The numbers that follow are not calculations or measurements: all are machine-learned estimates of what the specified method would give. Some random noise has been added.

Question: For interstitial Co at the boundary between Si(111) and a film of RhSn2 (remark: an idealized interface), what is the segregation energy per atom (most stable interface position minus a position inside the semiconductor) in estimated r2SCAN? Answer: -1.7 eV.
For the interfacial work of separation (both surfaces relaxed, impurity retained by the one that binds it more strongly) for RuAl(110)/NaCl(110) with Cr impurities at 1.4e15 cm⁻² between film and substrate (remark: this method failed a lab check: a work of adhesion's change between two substrates), the estimated r2SCAN+rVV10 value is 0.7 J/m^2.
Our estimated r2SCAN+rVV10 estimate of the work of separation for the interface between Au(001) and β-gallia-structured Ga2O3(010) containing 5.8 atoms of C per square nanometre (remark: this method failed a lab check: a work of adhesion's change between two substrates) is 1.0 J/m^2.
Note that the estimated HSE06 binding energy (positive if they attract) (between neutral defects) for H on Ge's site next to interstitial Nb in zinc-blende SiGe (F-43m, an ordered alloy) is 2.7 eV.
For the Al3Sc(111)/Sn-ended Zr2SnC(0001) interface after the addition of S at an areal density of 6.3 nm^-2 (remark: this method has passed no lab check, and failed one on pairs that react), the relaxed work of separation (impurity left on the energetically preferred surface) expected from estimated r2SCAN+rVV10 is about 0.4 J/m^2.
Estimated r2SCAN predicts the relaxed separation work (lower of the values for leaving the impurity on the film or on the substrate) for the Ag(111)/Pd2Si(10-11) stack with 1/2 ML of Mn between the layers (remark: not checked against measurements) to be 1.8 J/m^2.
[estimated r2SCAN] The segregation energy (best interface site versus semiconductor bulk, negative values favour pile-up) for a single Mo interstitial placed at the HfN (rock salt)-on-Si(111) interface (remark: an idealized interface) is about -1.5 eV.
